Estimates, from a fitted model

For each compound: ML-estimated energy of formation [eV atom⁻¹]; ML-estimated atomic volume [Å³]; ML-estimated microhardness [GPa]; ML-estimated thermal conductivity κ [W/m·K]
Mn$_2$AlO$_{10}$ | -1.4, 15.15, 3.87, 4.2
Mn$_{0.85}$P$_{0.15}$S$_{1.88}$ | -0.68, 19.89, 3.26, 2.5
potassium hexabromotitanate (K$_2$TiBr$_6$) | -1.7, 31.2, 0.84, 0.61
YbTmMn$_4$Al$_8$In$_3$ | -0.32, 17.40, 5.2, 6.0
ZnH2 | 0.04, 11.14, 1.77, 5.0
Ba0.94Sr0.06O1.968 | -2.2, 16.56, 3.37, 1.5
Sc$_5$P$_3$ | -1.4, 18.88, 7.4, 4.0
GePd$_2$Se$_6$ | -0.31, 23.4, 1.56, 4.8
LuP3H6O6 | -1.6, 12.08, 2.59, 2.2
Ca$_5$Bi$_3$ | -0.9, 32.2, 1.67, 1.5
Cs$_2$PbBr$_4$ | -1.6, 42.2, 0.331, 0.35
Tm3TaS7 | -1.9, 20.4, 3.99, 0.9
SbPF$_8$ | -2.6, 15.42, 1.43, 1.0
Na$_3$Lu$_3$ScV$_3$O$_{15}$ | -3.0, 13.07, 6.7, 2.7
ZrNb2 | -0.05, 19.80, 3.01, 16
SiF$_5$ [Pnma, no. 62] | -3.0, 14.28, 2.18, 3.3